# ML estimates

Mn3Ir13 (Amm2, no. 38), neutral vacant Mn site; ML-DFT (r2SCAN); vacancy-induced change in total magnetic moment 3.379 Bohr magnetons
Sr2ZnN2 (I4/mmm, no. 139), neutral vacant N site; ML-DFT (r2SCAN); vacancy-induced change in total magnetic moment 0.004 Bohr magnetons
CaW3S4 (P-1, no. 2), neutral vacant S site; ML-DFT (r2SCAN); vacancy-induced change in total magnetic moment 0.001 Bohr magnetons
Be2Al2W3ThO16 (Cmm2, no. 35), neutral vacant O site; ML-DFT (r2SCAN); vacancy-induced change in total magnetic moment 0.022 Bohr magnetons